{"compound": "In0.875Ga0.125As0.4375P0.5625/Cd0.3125Mg0.6875S0.4375Se0.5625 heterostructure, (001) orientation, at the in-plane lattice constant of In0.3125Al0.6875As0.75P0.25", "method": "ML-HSE06 + SOC", "remark": "this method failed a lab check", "conduction band offset E_c(Cd0.3125Mg0.6875S0.4375Se0.5625) − E_c(In0.875Ga0.125As0.4375P0.5625) [eV]": 0.52}
{"compound": "InxGa1−xAs (x = 0.6875)/CdxMg1−xSe (x = 0.5625) heterostructure, (001) orientation, at the in-plane lattice constant of In0.875Ga0.125P", "method": "ML-HSE06 + SOC", "remark": "this method failed a lab check", "conduction band offset E_c(Cd0.5625Mg0.4375Se) − E_c(In0.6875Ga0.3125As) [eV]": 0.48}
{"compound": "ZnTe/MgS heterostructure, (001) orientation, at the in-plane lattice constant of CdTe", "method": "ML-HSE06 + SOC", "remark": "this method failed a lab check", "conduction band offset E_c(MgS) − E_c(ZnTe) [eV]": -0.05}
{"compound": "CdSe1−xTex (x = 0.8125)/Zn0.375Cd0.5625Mg0.0625Te heterostructure, (110) orientation, at the in-plane lattice constant of CdTe", "method": "ML-HSE06 + SOC", "remark": "this method failed a lab check", "conduction band offset E_c(Zn0.375Cd0.5625Mg0.0625Te) − E_c(CdSe0.1875Te0.8125) [eV]": 0.30}
{"compound": "GaP1−xSbx (x = 0.0625)/AlxGa1−xAs (x = 0.5625) heterostructure, (001) orientation, at the in-plane lattice constant of InP", "method": "ML-HSE06 + SOC", "remark": "this method failed a lab check", "conduction band offset E_c(Al0.5625Ga0.4375As) − E_c(GaP0.9375Sb0.0625) [eV]": 0.37}
{"compound": "AlAs/In0.625Al0.3125Ga0.0625P heterostructure, (001) orientation, at the in-plane lattice constant of GaAs", "method": "ML-HSE06 + SOC", "remark": "this method failed a lab check", "conduction band offset E_c(In0.625Al0.3125Ga0.0625P) − E_c(AlAs) [eV]": 0.16}
{"compound": "GaAs1−xPx (x = 0.6875)/InxAl1−xP (x = 0.8125) heterostructure, (001) orientation, at the in-plane lattice constant of GaAs", "method": "ML-HSE06 + SOC", "remark": "this method failed a lab check", "conduction band offset E_c(In0.8125Al0.1875P) − E_c(GaAs0.3125P0.6875) [eV]": -0.07}
{"compound": "ZnxCd1−xSe (x = 0.375)/AlAs1−xPx (x = 0.625) heterostructure, (001) orientation, at the in-plane lattice constant of InP", "method": "ML-HSE06 + SOC", "remark": "this method failed a lab check", "conduction band offset E_c(AlAs0.375P0.625) − E_c(Zn0.375Cd0.625Se) [eV]": 0.33}
{"compound": "AlxGa1−xAs (x = 0.125)/InxGa1−xP (x = 0.8125) heterostructure, (001) orientation, at the in-plane lattice constant of InP", "method": "ML-HSE06 + SOC", "remark": "this method failed a lab check", "conduction band offset E_c(In0.8125Ga0.1875P) − E_c(Al0.125Ga0.875As) [eV]": 0.04}
{"compound": "AlAs1−xPx (x = 0.25)/In0.0625Al0.875Ga0.0625P heterostructure, (110) orientation, at the in-plane lattice constant of AlP0.875Sb0.125", "method": "ML-HSE06 + SOC", "remark": "this method failed a lab check", "conduction band offset E_c(In0.0625Al0.875Ga0.0625P) − E_c(AlAs0.75P0.25) [eV]": -0.02}
{"compound": "Al0.375Ga0.625Sb/InP0.5Sb0.5 on GaSb(001)", "method": "ML-HSE06 + SOC", "remark": "this method failed a lab check", "conduction band offset E_c(InP0.5Sb0.5) − E_c(Al0.375Ga0.625Sb) [eV]": -0.73}
{"compound": "In0.4375Al0.1875Ga0.375As/GaAs heterostructure, (110) orientation, at the in-plane lattice constant of GaAs", "method": "ML-HSE06 + SOC", "remark": "this method failed a lab check", "conduction band offset E_c(GaAs) − E_c(In0.4375Al0.1875Ga0.375As) [eV]": 0.10}
{"compound": "Si1−xGex (x = 0.6875)/Si1−xGex (x = 0.15625) heterostructure, (110) orientation, at the in-plane lattice constant of GaAs", "method": "ML-HSE06 + SOC", "remark": "this method failed a lab check", "conduction band offset E_c(Si0.84375Ge0.15625) − E_c(Si0.3125Ge0.6875) [eV]": -0.33}
{"compound": "Hg0.1875Mg0.8125Se0.1875Te0.8125/CdxMg1−xTe (x = 0.875) heterostructure, (001) orientation, at the in-plane lattice constant of CdTe", "method": "ML-HSE06 + SOC", "remark": "this method failed a lab check", "conduction band offset E_c(Cd0.875Mg0.125Te) − E_c(Hg0.1875Mg0.8125Se0.1875Te0.8125) [eV]": -0.13}
{"compound": "Si1−xGex (x = 0.875)/Ge heterostructure, (001) orientation, at the in-plane lattice constant of Si0.96875Ge0.03125", "method": "ML-HSE06 + SOC", "remark": "this method failed a lab check", "conduction band offset E_c(Ge) − E_c(Si0.125Ge0.875) [eV]": 0.06}
{"compound": "InP/In0.1875Al0.8125As0.9375Sb0.0625 heterostructure, (001) orientation, at the in-plane lattice constant of In0.5Ga0.5As", "method": "ML-HSE06 + SOC", "remark": "this method failed a lab check", "conduction band offset E_c(In0.1875Al0.8125As0.9375Sb0.0625) − E_c(InP) [eV]": 0.51}